Surrogate-model predictions

wurtzite gallium(III) nitride (space group P63mc, #186), F-Na pair (F_i–Na_Ga) / surrogate HSE / binding energy for neutral defects (positive if bound): 1.98 eV
monoclinic ZrO2 (space group P21/c), Mg on Zr's site next to W on Zr's site / ML-HSE / binding energy for Fermi level at the host's own trapped hole's level (positive if bound): -0.22 eV
zinc blende ZnS, N-C pair (N_S–C_S) / estimated HSE / binding energy for C_S^{2+} + N_S^{0} ⇌ (C_S-N_S)^{2+} (positive if bound): 1.78 eV
rock salt magnesia, Be-Sn pair (Be_i–Sn_Mg) / ML-predicted HSE / binding energy for Sn_Mg^{2+} + Be_i^{2+} ⇌ (Sn_Mg-Be_i)^{4+} (positive if bound): -1.7 eV
h-boron nitride (space group P63/mmc, #194), La-B pair (La_B–B_N) / estimated HSE / binding energy for B_N^{+} + La_B^{2+} + h⁺ ⇌ (B_N-La_B)^{4+} (positive if bound): 3.53 eV
CaF2 (space group Fm-3m), S on F's site next to Sn on Ca's site / estimated HSE / binding energy for Fermi energy at mid-gap (positive if bound): 3.1 eV
2H-molybdenum(IV) sulfide, Sr-P pair (Sr_Mo–P_S) / estimated HSE / binding energy for P_S^{-} + Sr_Mo^{0} + 2 h⁺ ⇌ (P_S-Sr_Mo)^{+} (positive if bound): 1.24 eV
diamond cubic silicon (space group Fd-3m, #227), Mn-Cl pair (Mn_i–Cl_Si) / ML-HSE / binding energy for Cl_Si^{0} + Mn_i^{+} ⇌ (Cl_Si-Mn_i)^{+} (positive if bound): 1.65 eV
2H-tungsten diselenide, Mg-Be pair (Mg_W–Be_W) / ML-predicted HSE / binding energy for Be_W^{0} + Mg_W^{0} ⇌ (Be_W-Mg_W)^{0} (positive if bound): 1.35 eV
3C-silicon carbide (space group F-43m, #216), Sn-Al pair (Sn_Si–Al_Si) / ML-HSE / binding energy for Al_Si^{0} + Sn_Si^{0} ⇌ (Al_Si-Sn_Si)^{0} (positive if bound): 0 eV
monoclinic IGZO (InGaZnO4) (space group P2/m, #10), Si-Li pair (Si_In–Li_Zn), ordered alloy / estimated HSE / binding energy for Li_Zn^{-} + Si_In^{+} ⇌ (Li_Zn-Si_In)^{0} (positive if bound): 0.46 eV
diamond-cubic Ge (space group Fd-3m), interstitial Be next to interstitial Be / ML-estimated HSE / binding energy for neutral defects (positive if bound): 0.45 eV
cuprite dicopper oxide, Re-N pair (Re_Cu–N_O) / ML-predicted HSE / binding energy for Fermi energy at the valence band edge (positive if bound): 1.13 eV
wurtzite AlN (space group P63mc), Be on Al's site next to Si on N's site / ML-HSE / binding energy for Fermi energy at the conduction band edge (positive if bound): -0.17 eV
orthorhombic hafnium dioxide (HfO2) (space group Pca21, #29), Ta-S pair (Ta_Hf–S_O) / ML-predicted HSE / binding energy for S_O^{0} + Ta_Hf^{4-} ⇌ (S_O-Ta_Hf)^{4-} (positive if bound): 1.04 eV
monoclinic gallia, Sc-K pair (Sc_Ga–K_Ga) / ML-estimated HSE / binding energy for K_Ga^{0} + Sc_Ga^{0} ⇌ (K_Ga-Sc_Ga)^{0} (positive if bound): 0.23 eV
α-quartz silicon dioxide (space group P3221, #154), vacancy-Mg pair (v_Si–Mg_Si) / estimated HSE / binding energy for Mg_Si^{-} + v_Si^{0} ⇌ (Mg_Si-v_Si)^{-} (positive if bound): 2.79 eV
tungstenite (tungsten disulphide) (space group P63/mmc, #194), vacancy-B pair (v_S–B_W) / ML-predicted HSE / binding energy for Fermi energy at the valence band edge (positive if bound): 1.24 eV
HfZrO4 (space group Pc), F on O's site next to Sc on Zr's site, an ordered alloy / estimated HSE / binding energy for Fermi energy at the conduction band edge (positive if bound): 0.12 eV
zinc blende indium(III) phosphide, Ti-O pair (Ti_In–O_P) / estimated HSE / binding energy for O_P^{0} + Ti_In^{0} ⇌ (O_P-Ti_In)^{0} (positive if bound): 0.61 eV
β-silicon nitride, O-Al pair (O_i–Al_Si) / ML-HSE / binding energy for Al_Si^{-} + O_i^{2-} ⇌ (Al_Si-O_i)^{3-} (positive if bound): -0.82 eV
bixbyite indium sesquioxide (space group Ia-3, #206), Nb-Ge pair (Nb_In–Ge_In) / ML-HSE / binding energy for Ge_In^{+} + Nb_In^{2+} ⇌ (Ge_In-Nb_In)^{3+} (positive if bound): -0.48 eV
theta-aluminium oxide (space group C2/m, #12), W-P pair (W_Al–P_O) / ML-predicted HSE / binding energy for P_O^{0} + W_Al^{2+} ⇌ (P_O-W_Al)^{2+} (positive if bound): 2.05 eV
CuAu-I ordered InGaAs2 (space group P-4m2), O on As's site next to interstitial N, an ordered alloy / surrogate HSE / binding energy for Fermi energy at mid-gap (positive if bound): 1.29 eV